Machine-learning estimates, not calculations

formula & method & remark & result \\
\hline
orthorhombic Co2Si(101) on trigonal SrGeTeO6(11-22) & ML-r2SCAN+rVV10 & this method failed a lab check: work of separation & work of separation per unit area 1.9 J m-2 \\
tetragonal Mo2N(001) on hexagonal C(0001) & ML-r2SCAN+rVV10 & - & work of separation per unit area 0.8 J m-2 \\
cubic LaPt2(100) on cubic Pd13Te3(100) & ML-r2SCAN+rVV10 & - & work of separation per unit area 3.4 J m-2 \\
Zn(0001) in contact with VB(101) & ML-r2SCAN+rVV10 & this method has passed no lab check, and failed one on pairs that react & interface separation energy 2.8 J m-2 \\
cubic ThRh3(100) on orthorhombic SrSnO3(101) & ML-r2SCAN+rVV10 & this method failed a lab check: work of separation & work of separation per unit area 3.5 J m-2 \\
cubic Ta(110) on cubic PaIr3(100) & ML-r2SCAN+rVV10 & - & work of separation per unit area 5.8 J m-2 \\
Pnma SrCaSi(001) on R-3m Ba2NF(10-14) & ML-r2SCAN+rVV10 & - & work of separation per unit area 0.8 J m-2 \\
hexagonal Ti2AlN(0001) on rhombohedral Ba3As2O8(0001) & ML-r2SCAN+rVV10 & this method failed a lab check: work of separation & work of separation per unit area 0.6 J m-2 \\
Fm-3m Co(100) on Cmcm LaRh(111) & ML-r2SCAN+rVV10 & - & work of separation per unit area 2.9 J m-2 \\
rhombohedral Ge4As2Te7(0001) on orthorhombic BaI2(101) & ML-r2SCAN+rVV10 & - & work of separation per unit area 0.2 J m-2 \\
rhombohedral Ca2Pt3O8(0001) on monoclinic InNbO4(010) & ML-r2SCAN+rVV10 & - & work of separation per unit area 0.8 J m-2 \\
cubic Co2FeAl(111) on rhombohedral KDyS2(0001) & ML-r2SCAN+rVV10 & this method failed a lab check: work of separation & work of separation per unit area 0.7 J m-2 \\
tetragonal BaHBr(001) on cubic NaI(100) & ML-r2SCAN+rVV10 & - & work of separation per unit area 0.5 J m-2 \\
cubic Nb(110) on cubic LaTe(100) & ML-r2SCAN+rVV10 & - & work of separation per unit area 1.9 J m-2 \\
tetragonal Sr2Nb5O9(001) on hexagonal YCu5(0001) & ML-r2SCAN+rVV10 & - & work of separation per unit area 2.1 J m-2 \\
hexagonal Ti2GaC(0001) on tetragonal CaHCl(001) & ML-r2SCAN+rVV10 & this method failed a lab check: work of separation & work of separation per unit area 0.8 J m-2 \\